# Learned estimates of DFT results for materials that may not exist (not first-principles results)

TaSi2/H-terminated diamond (110) Schottky junction / ML-r²SCAN with HSE06 band edges (remark: this method failed a lab check) / n-type Schottky barrier 4.91 eV